Estimates, from a fitted model

Columns: ML-estimated band gap [eV]; ML-estimated melting point T_m [kelvin]; ML-estimated average volume per atom [Å³]
SbPSe3 (R-3, rhombohedral) | 1.5 728 26.4
In0.6Ga0.4AgS2 | 2.2 1228 23.0
Mo0.6Hf0.4Se2 | 0.80 1488 21.7
As2Se5 | 1.8 512 27.0
Ba2Ce0.018HoTa0.02Nb0.98O6.036 | 3.8 2701 15.01
CaCl2O6 | 7.6 600 14.90
Zn3Al2Si6O18 | 7.4 1778 12.40
TlYTe4O10 | 3.5 1080 16.71
SrNaN | 1.2 1149 18.84
CdMg2N2 (I4/mmm, tetragonal) | 1.9 1584 12.59
Rb3Ga3Sn1.05Ge5.95Se20 | 2.1 944 28.3
BiI0.54Br0.46 (C2/m, monoclinic) | 0.14 639 36.3
Mn2.92Zn0.08O4 (I41/amd, tetragonal) | 2.2 1741 10.93
Li2ZnSnS3.4O0.6 | 2.9 1211 19.76
Cd0.9Hg0.1S | 2.1 1510 25.1
HfSi4O10 | 7.3 1716 13.52
ZnHg3O2Br4 | 2.5 672 25.6
TiCs3LiS4 (P-43m, cubic) | 3.1 1133 32.4
Sr2Si3Ag | 0.36 1462 23.8
Pb3Cs2C3O9F2 (P63/mmc, hexagonal) | 4.2 1020 16.66
Li4.37Ga0.89Sn0.24S1.6Se2.4 | 3.0 1177 19.70
Cd6Cs2Se7 | 2.0 1239 30.8
Ca2Tl9Zn4Sb7 | 0.21 766 28.2
InBS3 | 2.6 1083 20.0
ZnCa2SeO6 | 4.2 1502 11.63
CaBr2O2 | 3.4 790 21.0
Ga1.8Cr0.2Se2O7 | 3.6 1044 13.93
Hf0.95Ge1.05O4 | 5.7 1952 10.30
SrLiF3 | 11.0 1239 11.68
Co2C8SO8 | 3.7 716 16.99
Eu0.9Gd0.1VO4 | 3.2 1834 13.89
AgZnPSe4 | 2.1 945 23.6